{"formula": "YSi4B18C", "sg": "C2/m", "case": "(100) surface", "xc": "ML-DFT (r2SCAN)", "surface energy [J/m2]": 2.43}
{"formula": "a-Ti11.4Zr11.1Nb9.2O68.2", "xc": "ML-r²SCAN+rVV10", "remark": "a learned potential made the glass", "density [g/cm³]": 4.72}
{"formula": "Lu3Zr4Sc3C10", "sg": "Pmma, No. 51", "xc": "ML-r²SCAN+rVV10", "estimated band gap [eV]": 0.00}
{"formula": "(NLi4)2Zn5(LiRhO3)6·4H2O", "sg": "P-1, No. 2", "xc": "ML-r²SCAN+rVV10", "formation energy [eV/atom]": -1.50}